# Values estimated by a neural network for known or invented materials

formula; space group; case; method; remark; result
monoclinic Co12PtCu2; C2/m, no. 12; -; ML-r²SCAN; -; shear modulus 84 GPa
interface of KNbO3 with K0.5Na0.5Ta0.25Nb0.75O3 on PbHf0.75Sn0.25O3(001); -; -; an ML model of a dielectric-dependent hybrid + SOC; this method failed a lab check; band offset VBM(first layer) − VBM(second layer) 0.1 eV
Ba3BiBO3; P63/mmc; -; ML-r²SCAN; -; static dielectric constant ε_0 14
orthorhombic Rb2MnSe2; Ibam, no. 72; at 300 K; ML-r2SCAN+rVV10; -; isotopically pure κ_ph 1.1 W/m·K